Estimated by a model fitted to DFT

According to ML-estimated HSE, Ge on Si's site next to interstitial Be in beta-Si3N4 (P63/m) (remark: shallow levels aren't counted) has a transition level (2+/0) above E$_v$ of 2.65 eV.